Approximate values from a learned model (not calculations):

At the ML-r2SCAN+rVV10 with HSE06 band edges level, P-3m1 MgBr2(0001) on Pnma Sb2S3(100) shows an Ev(film) - Ev(substrate) of -2.2 eV.

At the ML-r2SCAN+rVV10 with HSE06 band edges level, a film of LiH(100) on Y2MoO6(110) shows an Ev(film) - Ev(substrate) of 1.8 eV.